Estimates, from a fitted model

For each compound: ML-estimated electron affinity [electron volts]; ML-estimated static permittivity; ML-estimated Debye temperature [K]; ML-estimated melting point [K]
SrHgGeS$_{4}$ = 3.87, 12.5, 221, 1200
I₁₈Nb₃Nd = 4.56, 8.5, 111, 710
InC$_{0.5}$S$_{0.5}$ = 4.03, 13.8, 306, 1200
Cl₃Li₆OPSn (Pc) = 2.45, 11.5, 337, 940
Cu0.24Mg0.76O = 2.91, 10.2, 728, 2200
Zr6CdHg4S6I4N6 (Fmm2) = 3.94, 19.9, 207, 1300
Eu$_{2}$Fe$_{2}$GeS$_{6}$ = 3.84, 13.2, 274, 1400
B$_{0.9}$P$_{0.1}$ = 3.82, 8.5, 1229, 2300
AgCl$_{0.06}$Br$_{0.94}$ = 4.34, 12.0, 148, 690
Ca$_{3}$Zr$_{2}$Sn$_{2}$Se$_{9}$ = 3.84, 37.5, 235, 1400
K₂PRb = 1.14, 13.7, 197, 880
Rb6CoSb3 = 1.40, 11.4, 125, 890
Ba2Er2Cu2GeS8 = 2.84, 12.9, 283, 1500
Nd4Cd3Te3S6 = 3.80, 14.7, 207, 1500
K2NiBr4 = 3.49, 5.5, 154, 800
Zn0.84Sn1.16N2 = 4.63, 13.6, 433, 1500
Ba3RuS5 = 3.05, 15.1, 233, 1500
CdZn4C6S6Br4N6 (Fmm2) = 3.11, 6.1, 194, 640
AuI2 = 4.68, 9.9, 108, 610